Q: What does ML-r2SCAN+rVV10 with HSE06 band edges give for a film of Au(110) on Ag2O(110) (remark: this method failed a lab check)?
A: The electron barrier is 0.37 eV.

Q: What does ML-r2SCAN+rVV10 with HSE06 band edges give for Al2TiO5(010) covered by ZrOS(110)?
A: The valence offset (film less substrate) is 2.02 eV.

Task: estimate the ML-r2SCAN+rVV10 result for K2NpTe4Mo3Rh2Se8 [C2/m].
Answer: mean electron mass 3.6 m_e

Task: estimate the ML-r2SCAN meta-GGA result for the (001) surface of Ra2ErO3Cl [P4/nmm] (remark: 4f levels left out).
Answer: ionization energy 5.55 eV